| Formula | Space group | Case | Functional | Remark | Result |
|---|---|---|---|---|---|
| tetragonal SrGeTe | P4/nmm | - | ML-r2SCAN+rVV10 | - | estimated band gap E_g 0.00 eV |
| WNi4 on AlSb(110) | - | - | ML-r²SCAN | - | interfacial energy 0.49 J/m2 |
| Rb2MnV2O7 | P-421m | - | ML-r2SCAN+U | - | conduction-band effective mass 20.2 m_0 |
| tetragonal In2NaKCl8 | I-4 | - | ML-r2SCAN+rVV10 | - | valence-band hole effective mass 7.0 m_0 |
| monolayer SnS2 in contact with Os(10-10) | - | - | ML-r2SCAN+rVV10 | - | rigid work of separation 6.84 J/m2 |
| monolayer MoSSe (Se side down) in contact with MoSi2(110) | - | - | ML-r2SCAN+rVV10 | - | rigid work of separation 0.77 J/m2 |
| (Po,Zr)O_x-inserted amorphous SiO2/HfO2 (inserted cations: 50% Po, 50% Zr) | - | - | ML-r²SCAN | a learned potential made the glass; this method failed a lab check; the HfO2 is largely crystalline | ΔV_T -0.679 V |
| LiSrInF6 | P312 | - | ML-r²SCAN | - | valence-band hole effective mass 15.4 m_0 |
| triclinic C26H34N4 | P-1 | - | ML-r2SCAN+rVV10 | - | estimated band gap E_g 2.35 eV |
| hexagonal Mo13CaP9 | P-6m2 | - | ML-r²SCAN | - | incompressibility 220 GPa |
| V3Ir on diamond(111) | - | - | ML-r²SCAN | - | interfacial energy 3.58 J/m2 |
| trigonal Cd2YKTe4 | P-3m1 | - | ML-HSE06 | - | estimated band gap E_g 1.92 eV |
| hexagonal ordered Ba0.25Sr0.75O | P-62c | Ni_i center | an ML model of the study of a defect (r2SCAN, against HSE06's band edges) | further charges may be stable | defect formation energy at mid-gap under the most favorable growth conditions 2.62 eV |
| Nb4Ga2CN | P-3m1 | (01-13) surface | ML-r2SCAN+rVV10 | - | E_surf 2.42 J/m2 |
| ZrO2 with a largely disordered Zr3Pt overlayer, with 2 O/nm² at the interface | - | - | ML-r²SCAN | a learned potential made the glass; this method failed a lab check | effective workfunction Φ_eff 3.58 eV |
| amorphous Y21Si12O17H50 (2.217 g/cm3) | - | - | ML-r²SCAN | a learned potential made the glass | static relative permittivity 14.3 |
| crystalline NbTiN2 on amorphous Al2O3 with 7 O/nm² between them | - | - | ML-r²SCAN | a learned potential made the glass; this method failed a lab check | effective workfunction Φ_eff 5.89 eV |
| amorphous Si4As7Sb14Te75 | - | - | an ML model of a learned potential | - | mass density ρ_m 5.73 g cm⁻³ |
| tetragonal ZrZnNiO4 | P4_122 | temperature: 300 | ML-r²SCAN | - | isotope-pure κ_ph at T = 300 K, averaged over directions (BTE, r2SCAN) 9.2 W m-1 K-1 |
| orthorhombic In2CdGeN4 | Pmn2_1 | - | ML-HSE06+D3 | - | estimated band gap E_g 1.44 eV |
| amorphous Ge38Si7As10Te21Se24 | - | - | an ML model of a learned potential | - | mass density ρ_m 4.73 g cm⁻³ |
| hexagonal Mo3Sn5O13 | P6_3/m | - | ML-r²SCAN | - | conduction-band effective mass 5.0 m_0 |
| TiTaPt4Zn2 | P4/mmm | - | ML-r²SCAN | - | plasma frequency ω_p 4.61 eV |
| amorphous Ge14Si14Sb16Se13S43 | - | - | ML-r2SCAN+D3 | a learned potential made the glass | energy of formation -0.33 eV per atom |
| Ta(110) on AlN(10−10) (wurtzite type) | - | - | ML-r2SCAN+rVV10 with HSE06 band edges | - | n-type Schottky barrier height 2.64 eV |
| orthorhombic CrAlNb | Imma | (110) surface | ML-r²SCAN | - | vacuum work function 4.20 eV |
| orthorhombic GaIn2CoO6 | Amm2 | - | ML-r²SCAN | - | average linear thermal expansivity at T = 300 K 6.2 ppm/K |
| amorphous 43.7SiO2·20.6B2O3·31.2BaO·4.4La2O3 | - | - | ML-r²SCAN | a learned potential made the glass | static relative permittivity 8.5 |
| monoclinic NaB3SeO7 | P2_1/c | - | ML-r²SCAN | - | isotope-pure κ_ph at T = 300 K, averaged over directions (BTE, r2SCAN) 1.75 W m-1 K-1 |
| triclinic VSrO3 | P-1 | - | ML-HSE06 | - | optical dielectric constant 3.79 |
| hexagonal AlAuZr | P-62m | - | ML-r²SCAN | - | shear modulus G 71 GPa |
| monoclinic Ga2Cu2TeS3 | C2 | substitutional vanadium on the Cu site, in the growth that favours it most | ML-r2SCAN with HSE06 band edges | further charges may be stable | midgap formation energy 1.44 eV |